A fitted model's guesses for possibly hypothetical materials (not calculations).

crystal	symmetry	method	formation energy from the elements [eV per atom]
Y6C3Te2	C2/m	ML-r²SCAN	-0.93
Zn10V2C11	Cm	ML-r²SCAN	0.04